Rough figures, taken from calculations and perturbed at random.

Evaluating the metastable E_CBM - E(2+/+) for nitrogen at the oxygen position paired with magnesium at the hafnium position (N_O–Mg_Hf) in HfZrO₄ (hafnium zirconate) (Pc, an ordered alloy) with approximate HSE06 gives about 2.6 eV.
The predicted metastable E_CBM - E(2+/+) for interstitial gallium paired with aluminum at the gallium position (Gaᵢ–Al_Ga) in GaN (gallium(III) nitride) (remark: the host may rearrange around Al_Ga–Ga_i(+1)), using approximate HSE06, is about 1.35 eV.
The predicted metastable donor ionization energy (+/0) for an oxygen divacancy (Va_O–Va_O) in β-gallia (C2/m), using approximate HSE06, is about 1.49 eV.
Checked the approximate HSE06 metastable E_CBM - E(-/2-) for a vacant silicon site paired with hafnium at the silicon position (Va_Si–Hf_Si) in alpha-quartz silicon dioxide (remark: the host may rearrange around Hf_Si–v_Si(-1); Hf_Si–v_Si can rearrange into a lower defect) and got 1.87 eV.
[approximate HSE06] The metastable E_CBM - E(-/2-) for a vacant aluminum site paired with hafnium at the aluminum position (Va_Al–Hf_Al) in rhombohedral lanthanum aluminum oxide (R3̄c) is 4.09 eV.
If approximate HSE06 is used for Hf on Al's site next to Si on Al's site in α-Al2O3 (R-3c), the resulting metastable E_CBM - E(2-/3-) is about 0.23 eV.
Approximate HSE06 metastable donor ionization energy (+/0) for copper in an interstitial position paired with tin at the hafnium position (Cuᵢ–Sn_Hf) in monoclinic hafnium dioxide (P2₁/c): 1.59 eV.
The short answer is that the approximate HSE06 metastable E_CBM - E(3-/4-) for carbon at the oxygen position paired with carbon at the oxygen position (C_O–C_O) in m-zirconium oxide (remark: a level of C_O–C_O may be missing) is 2.3 eV.
According to approximate HSE06, the metastable donor ionization energy (+/0) for hydrogen in an interstitial position paired with a vacant arsenic site (Hᵢ–Va_As) in AlAs (aluminium arsenide) equals 0.9 eV.
The approximate HSE06 number for the metastable E_CBM - E(0/-) of hydrogen in an interstitial position (Hᵢ) in alpha-quartz silicon dioxide (P3₂21) is 3.24 eV.
Within approximate HSE06, the metastable E_CBM - E(2+/+) for germanium at the gallium position paired with fluorine at the nitrogen position (Ge_Ga–F_N) in GaN (gallium(III) nitride) comes to 1.99 eV.
